Estimates from a network trained on simulations for materials that may not exist

With ML-RPBE, we obtain for the (010) surface of Zr5La5Cu2Au8 (space group P2/c) a DFT (RPBE) adsorption energy for N* of -1.90 eV. Calculations on YPd4Ag (0001) (space group No. 147) with an ML model of the study of adsorption in HSE06+D4 (starting from r2SCAN's structures) yield an adsorption energy of sulfur from HSE06 with the D4 dispersion correction of -1.52 eV. With an ML model of the study of adsorption in HSE06 (starting from r2SCAN's structures), we obtain for ZnSnAs2 (110) (space group No. 122) a DFT-HSE06 adsorption energy of atomic oxygen of 1.35 eV. Calculations on Zr3HfC4 (201) (space group No. 65) with ML-RPBE yield a DFT (RPBE) adsorption energy for H* of -0.52 eV.